Machine-learning estimates for possibly hypothetical materials (not simulated directly).

| Compound | Symmetry | Functional | Result |
|---|---|---|---|
| Nb2Te5 | C2/m | ML-r2SCAN+rVV10 | plasma frequency 1.49 eV |
| triclinic CsPrSeSO$_{8}$ | P-1 | ML-r²SCAN | bulk modulus 34.3 GPa |